# Output of a DFT surrogate for possibly hypothetical materials (not calculations)

ML-HSE06 hybrid DFT predicts that O on F's site in MgPdF6 in R-3 (remark: further charges may be stable) has a transition level above valence band (+1/0) of 0.8 eV.

ML-HSE06 hybrid DFT predicts that hydrogen in an interstitial position (H_i) in LiAlW2S8 in P2/c, monoclinic (remark: further charges may be stable) has a transition level above valence band (+1/0) of 1.2 eV.